Throughout this document, values are a machine-learned model's estimates of what the named functional would produce, not calculations or measurements. Some random noise has been added.

Using ML-estimated r²SCAN, we find that the relaxed work of separation (cost per unit area of detaching the film, with the impurity on the more favourable face) for a film of TiN (001) on SiO2 (0001) (quartz structure) with chlorine at 11.7 atoms per nm² at the interface (remark: not checked against measurements) is 0.06 J/m2.
The ML-estimated HSE06 number for the overall binding energy of a vacancy decorated with one Mg and three Be on adjacent substitutional sites in germanium (Ge) (remark: all defects neutral) is 2.9 eV.
Based on ML-estimated HSE06, the Eb (> 0 is attractive) for neutral pair from neutral constituents for P on Be's site next to interstitial F in wurtzite BeO (P63mc) is estimated at 8.09 eV.
Turning to Hf_i–Cl_O in dicopper oxide (Cu2O) (Pn-3m), the ML-estimated HSE06 binding energy (positive if they attract) (between neutral defects) amounts to 0.3 eV.
Method: ML-estimated HSE06; property: complex binding energy (energy cost of separating the pair) for neutral pair from neutral constituents; structure: interstitial Nb next to interstitial Ti in cubic Sc2O3 (Ia-3); value: about 1.0 eV.
